Estimated by a model fitted to DFT

Within ML-predicted HSE06, a complex of the F interstitial and the In_Hf substitutional defect at nearest-neighbour separation in HfO2 [Pca21] is found to have a binding energy of the complex formed via In_Hf(-1) + F_i(+1) → In_Hf–F_i(0) of 0.94 eV.
The nearest-neighbour pair of Se on the C sublattice and Ag substituting for Si in 4H-SiC was studied in ML-estimated HSE06, where its binding energy (Fermi level at the conduction band's bottom) equals 2.12 eV.